Properties predicted by machine learning for real and hypothetical materials (not simulated directly).

Calculations on amorphous La67Al23Hf10 oxide with ML-r2SCAN with HSE06's shift (remark: a learned potential made the glass; this method failed a lab check) yield a predicted Tauc bandgap E_g of 5.31 eV.

Calculations on hexagonal I1 Li10 N3 (P-6m2, No. 187) with ML-HSE06 yield a high-frequency dielectric constant of 4.48.

With ML-r2SCAN+rVV10, we obtain for monoclinic RbSr₃Br₇ (rubidium strontium bromide) (C2/m, No. 12) a predicted electronic band gap of 4.85 eV.

With ML-r2SCAN, we obtain for the crystalline NbPt/Al₂O₃ interface (remark: a learned potential made the glass; this method failed a lab check) a metal gate effective work function of 4.52 eV.

With an ML model of a dielectric-dependent hybrid with spin–orbit coupling, we obtain for the SrZr₀.₅Ti₀.₅O₃/Sr₀.₅Pb₀.₅TiO₃ heterojunction grown on GdScO₃(001) (remark: this method failed a lab check) a conduction band offset (Sr₀.₅Pb₀.₅TiO₃ relative to SrZr₀.₅Ti₀.₅O₃) of -0.81 eV.

Calculations on the InAlP (In content 31.25%)/AlAsP (P content 68.75%) heterojunction grown on In₀.₂₅Al₀.₂₅Ga₀.₅As₀.₃₁₂₅P₀.₆₈₇₅(001) with ML-HSE06 with spin–orbit coupling (remark: this method failed a lab check) yield a conduction band offset (AlAs₀.₃₁₂₅P₀.₆₈₇₅ relative to In₀.₃₁₂₅Al₀.₆₈₇₅P) of -0.17 eV.

With ML-r2SCAN+U, we obtain for trigonal Zn₂CdV₂O₈ (zinc cadmium vanadium oxide) (P-3m1, No. 164) a predicted electronic band gap of 3.35 eV.

Calculations on triclinic C₁₄H₁₈Br₂N₂ (P1, No. 1) with ML-HSE06 yield a predicted electronic band gap of 3.98 eV.

Calculations on tetragonal HfPt₉Ga₂ intermetallic (P4/mmm, No. 123) with ML-r2SCAN yield a bulk modulus of 241 GPa.

Calculations on a tetragonal Cu1 Nb6 Sc1 Sn12 W6(112) slab (P4mm, No. 99) with ML-RPBE yield a RPBE adsorption energy of N of -1.31 eV.

With ML-r2SCAN+U+rVV10, we obtain for orthorhombic Cs₃CoCl₅ (cesium cobalt chloride) (Pnma, No. 62) a predicted electronic band gap of 3.58 eV.

With ML-r2SCAN, we obtain for monoclinic MnPd₈Pt₂ intermetallic (C2/m, No. 12) a predicted electronic band gap of 0.00 eV.